Estimated by a model fitted to DFT

Q: What does ML-estimated r²SCAN+rVV10 give for I-4 Zr3Te(100) on F-43m AlP(100) (remark: this method failed a lab check: work of separation)?
A: The interface separation energy is 2.74 J m-2.

Task: estimate the ML-estimated r²SCAN+rVV10 result for Yb(111)/Hf(101̄1).
Answer: interface separation energy 2.28 J m-2

Q: What does ML-estimated r²SCAN+rVV10 give for Ru(101̄0)/LiPb(112̄0)?
A: The interface separation energy is 2.66 J m-2.

Q: What does ML-estimated r²SCAN+rVV10 give for P6/mmm AlB2(10-12) on Pnma Ir3Si4(100)?
A: The interface separation energy is 2.3 J m-2.

Task: estimate the ML-estimated r²SCAN+rVV10 result for β-Co(111)/Po(100).
Answer: interface separation energy 1.8 J m-2

Task: estimate the ML-estimated r²SCAN+rVV10 result for SiC(110) [F4̄3m]/CdTe(110).
Answer: interface separation energy 0.94 J m-2

Task: estimate the ML-estimated r²SCAN+rVV10 result for PdTe(101̄0)/MgAg(111).
Answer: interface separation energy 1.7 J m-2

Task: estimate the ML-estimated r²SCAN+rVV10 result for Zr(0001) on BeAl2O4(101) (olivine structure) (remark: this method failed a lab check: a work of adhesion's change between two substrates).
Answer: work of interfacial separation per unit area 2.27 J m-2

Task: estimate the ML-estimated r²SCAN+rVV10 result for Pnma FeB(210) on P63/mmc Hf3Al3C5(0001).
Answer: interface separation energy 2.89 J m-2

Q: What does ML-estimated r²SCAN+rVV10 give for Pm-3m Ni3Si(100) on P-3m1 Pd3P2S8(0001) (remark: this method failed a lab check: work of separation)?
A: The interface separation energy is 1.65 J m-2.

Q: What does ML-estimated r²SCAN+rVV10 give for Bi₂MgO₆(100)/ZnSe(110)?
A: The interface separation energy is 1.32 J m-2.

Task: estimate the ML-estimated r²SCAN+rVV10 result for LaMg₂(100)/TiAlN₂(001) [rock salt (100)].
Answer: interface separation energy 1.41 J m-2

Task: estimate the ML-estimated r²SCAN+rVV10 result for BaPd(111)/CoSn₂(101).
Answer: interface separation energy 1.5 J m-2

Q: What does ML-estimated r²SCAN+rVV10 give for P4132 Ta3Al2C(110) on F-43m AlAs(110) (remark: this method failed a lab check: work of separation)?
A: The interface separation energy is 2.19 J m-2.

Q: What does ML-estimated r²SCAN+rVV10 give for Fm-3m KCl(110) on Pa-3 SrN2O6(110)?
A: The interface separation energy is 0.28 J m-2.

Q: What does ML-estimated r²SCAN+rVV10 give for Pd(111) on NbSi2(11−21) (C40 structure) (remark: this method has passed no lab check, and failed one on pairs that react)?
A: The work of interfacial separation per unit area is 4.55 J m-2.

Q: What does ML-estimated r²SCAN+rVV10 give for the Ag(111)/Sn-terminated SrSnO₃(010) interface (remark: this method failed a lab check: a work of adhesion's change between two substrates)?
A: The work of interfacial separation per unit area is 1.19 J m-2.

Q: What does ML-estimated r²SCAN+rVV10 give for Fm-3m NiSi2(111) on P63/mmc TlInS2(0001) (remark: this method failed a lab check: work of separation)?
A: The interface separation energy is 0.44 J m-2.

Task: estimate the ML-estimated r²SCAN+rVV10 result for β-Co(100)/Nb(100).
Answer: interface separation energy 4.2 J m-2

Q: What does ML-estimated r²SCAN+rVV10 give for Pt₆Si₅(001)/TmIn₃(110)?
A: The interface separation energy is 2.69 J m-2.

Q: What does ML-estimated r²SCAN+rVV10 give for the Al₃Sc(111)/MoO₃(100) interface (remark: this method failed a lab check: a work of adhesion's change between two substrates)?
A: The work of interfacial separation per unit area is 2.67 J m-2.

Q: What does ML-estimated r²SCAN+rVV10 give for PdCu₃(110)/Zr₅Te₆(112̄0)?
A: The interface separation energy is 2.54 J m-2.

Q: What does ML-estimated r²SCAN+rVV10 give for LaPt₂(111)/RbCl(100) (remark: this method failed a lab check: work of separation)?
A: The interface separation energy is 0.55 J m-2.

Q: What does ML-estimated r²SCAN+rVV10 give for Pm-3m YZn(111) on R-3m RbLuO2(0001) (remark: this method failed a lab check: work of separation)?
A: The interface separation energy is 0.46 J m-2.

Task: estimate the ML-estimated r²SCAN+rVV10 result for Os(101̄1)/W₅Si₃(100).
Answer: interface separation energy 4 J m-2

Task: estimate the ML-estimated r²SCAN+rVV10 result for Ru₂Si(010)/Sr₃BiN(110) (remark: this method failed a lab check: work of separation).
Answer: interface separation energy 1.23 J m-2

Q: What does ML-estimated r²SCAN+rVV10 give for IrO₂(110)/PrMg₂(100)?
A: The interface separation energy is 5.16 J m-2.

Task: estimate the ML-estimated r²SCAN+rVV10 result for Tm₂O₂S(0001)/Cs₂TeBr₆(111).
Answer: interface separation energy 0.33 J m-2

Q: What does ML-estimated r²SCAN+rVV10 give for Fm-3m SrO(100) on Fm-3m RbF(100)?
A: The interface separation energy is 0.3 J m-2.

Q: What does ML-estimated r²SCAN+rVV10 give for WB₂(0001)/Zr₃Al₃C₅(0001)?
A: The interface separation energy is 3.51 J m-2.

Task: estimate the ML-estimated r²SCAN+rVV10 result for YIr₂(111)/Ge(111) (remark: this method failed a lab check: work of separation).
Answer: interface separation energy 2.93 J m-2

Q: What does ML-estimated r²SCAN+rVV10 give for HfRu(100)/Y₂Si₂O₇(110) (remark: this method failed a lab check: work of separation)?
A: The interface separation energy is 1.65 J m-2.